Predictions of a model fitted to DFT (not simulated directly)

According to ML-HSE, AgBe3AlO5 in R3m has an estimated bandgap energy of 3.62 eV.

At the ML-HSE level, K2CaBa4 in Pmmn shows an estimated bandgap energy of 0.00 eV.

At the ML-GW (G0W0@r2SCAN) level, orthorhombic GeSi$_{5}$ in Pbam shows an estimated bandgap energy of 1.21 eV.

At the ML-GW (G0W0@HSE06) level, monoclinic NaVO$_{2}$ in C2/m shows an estimated bandgap energy of 2.67 eV.

At the ML-GW (G0W0@HSE06) level, orthorhombic Sr$_{3}$HfO$_{5}$ in Pnma shows an estimated bandgap energy of 6.11 eV.

At the ML-HSE level, trigonal Ag$_{11}$Mg$_{11}$Fe$_{3}$AlO$_{3}$F$_{39}$ in P3 shows an estimated bandgap energy of 2.80 eV.

At the ML-HSE level, orthorhombic Dy$_{3}$GaTe$_{2}$ in Immm (remark: 4f levels left out) shows an estimated bandgap energy of 0.00 eV.

According to ML-HSE, trigonal GaMo$_{2}$(BO$_{3}$)$_{3}$ in P$\bar{3}$c1 has an estimated bandgap energy of 3.78 eV.

At the ML-HSE level, triclinic Fr$_{6}$Rb$_{9}$Au$_{5}$Se$_{10}$ in P1 shows an estimated bandgap energy of 2.66 eV.

At the ML-HSE level, orthorhombic Rb$_{3}$Ce$_{3}$Cd$_{3}$PbSe$_{10}$ in Pccm shows an estimated bandgap energy of 2.61 eV.

According to ML-HSE, tetragonal CuCdAuSiSe$_{4}$ in I$\bar{4}$ has an estimated bandgap energy of 1.05 eV.

At the ML-HSE level, monoclinic K$_{2}$Mn$_{3}$Cl$_{8}$ in C2/m shows an estimated bandgap energy of 5.15 eV.